ScInSn$_{2}$Te$_{5}$ (space group Cmc2$_{1}$)
functional: ML-r2SCAN + spin-orbit coupling
r2SCAN gap with the coupling: 0.57 eV

Ta$_{5}$Bi$_{2}$Te$_{2}$ (space group P4/mmm)
functional: ML-DFT (r2SCAN)
elastic constant (C11): 142 GPa

BiSb3S6 (space group R3m)
functional: ML-r2SCAN+rVV10 shifted to the HSE06 gap
refractive index at 589 nm (across c): 5.30

C$_{36}$H$_{20}$La$_{10}$O$_{10}$Pb$_{2}$ (space group P$\bar{1}$)
functional: ML-r2SCAN + spin-orbit coupling
r2SCAN gap with the coupling: 1.49 eV

Mo$_{3}$Te$_{4}$Se$_{2}$ (space group C222)
functional: ML-r2SCAN shifted to the HSE06 gap + spin-orbit coupling
direct absorption at 589 nm: 25.6 per μm

C5CuAl6 (space group Cmmm)
functional: ML-DFT (r2SCAN)
elastic constant (C11): 345 GPa

MgV$_{2}$Co$_{6}$Hg$_{4}$O$_{19}$ (space group P31m), T = 300 K
functional: ML-r2SCAN+U
median lifetime (heat carriers): 8.1 ps

Pb$_{7}$SeBr$_{12}$ (space group R$\bar{3}$)
functional: ML-r2SCAN+rVV10 shifted to the HSE06 gap
refractive index at 589 nm: 2.50

ScMg4In4 (space group P42/nmc)
functional: ML-DFT (r2SCAN)
unscreened plasma energy of free electrons: 4.71 eV

Zr3Cu4Ga4 (space group Immm)
functional: ML-DFT (r2SCAN)
reflectance (650 nm): 52.2 %

BaZnSbTe$_{4}$ (space group Pccm)
functional: ML-DFT (r2SCAN)
universal anisotropy index: 0.63

amorphous Ta$_{52}$N$_{18}$H$_{17}$C$_{13}$ (mass density 2.765 g cm⁻³)
functional: ML-r2SCAN+rVV10
remark: a learned potential made the glass
mean bond length: 2.073 Å

Ca$_{3}$Pd$_{6}$Ni$_{2}$ (space group Im$\bar{3}$m)
functional: ML-DFT (r2SCAN)
colour CIELAB (L*): 78.6

Zr5Sc2Mn2Ga3Ni4 (space group I4/mmm)
functional: ML-DFT (r2SCAN)
states at Fermi level with spin-orbit coupling: 0.553 per eV per atom

GdP$_{5}$ (space group P2$_{1}$/m), T = 300 K
functional: ML-DFT (r2SCAN)
frequency below which heat is carried (90%): 126 cm-1

Sr$_{4}$HfZr$_{2}$Sn$_{2}$O$_{14}$ (space group P$\bar{1}$)
functional: ML-DFT (r2SCAN)
widest phonon gap: 86 cm-1

Sc$_{2}$Mg$_{2}$PtAuGa$_{2}$ (space group P$\bar{4}$m2)
functional: ML-DFT (r2SCAN)
interband ε2 (2 eV): 10.5

AlSiTe$_{3}$ (0001) (space group R$\bar{3}$), from the bulk band edges
functional: ML-hybrid DFT (HSE06)
electron affinity: 3.90 eV

YHf2Cu4Si4 (space group Immm)
functional: ML-DFT (r2SCAN)
states at Fermi level with spin-orbit coupling: 0.333 per eV per atom

ScZn$_{4}$SiNi$_{8}$Mo$_{2}$ (space group P2)
functional: ML-DFT (r2SCAN)
reflectance (550 nm): 56.6 %

CuRu$_{4}$Al$_{3}$ (space group P4/mmm)
functional: ML-DFT (r2SCAN)
cohesive energy: 5.42 eV/atom

Ag$_{2}$In$_{4}$Ga (space group C2/m)
functional: ML-DFT (r2SCAN)
rms Fermi velocity: 10.4 ×10⁵ m/s

Y$_{4}$ZnGaRh (space group P6$_{3}$/mmc)
functional: ML-DFT (r2SCAN)
reflectance (650 nm): 53.9 %

Bi(0001) on AlN(11−20) (wurtzite structure)
functional: ML-r2SCAN+rVV10
remark: this method failed a lab check
work of adhesion (at most twice the metal's surface energy): 0.51 J/m²

Mn$_{2}$Np$_{2}$O$_{7}$ (space group P2$_{1}$/m)
functional: ML-DFT (r2SCAN)
vibrational free energy (600 K): -76 meV/atom

Ba4Mo2PdO12 (space group P63mc)
functional: ML-r2SCAN+U
largest atomic moment: 0.65 μB

Mn6CrO7 (space group P-4m2)
functional: ML-r2SCAN+U
density: 4.53 g/cm³

Mn2InPdAu7 (space group P63/mmc)
functional: ML-DFT (r2SCAN)
elastic constant (C12): 120 GPa

Ti$_{4}$ZnGeN$_{2}$ (space group P$\bar{6}$m2)
functional: ML-DFT (r2SCAN)
reflectance (dip in reflectance): 49.7 %

olivine LiInGeO$_{4}$, T = 300 K
functional: ML-DFT (r2SCAN)
median free path (heat carriers): 26.5 nm

Sc$_{3}$Ag$_{3}$Ge$_{2}$ (space group Cmcm)
functional: ML-DFT (r2SCAN)
interband ε2 (1.25 eV): 24.4

Rb$_{4}$CdV$_{5}$S$_{15}$Cl (space group P4)
functional: ML-r2SCAN shifted to the HSE06 gap
predicted onset above band gap: 0.056 eV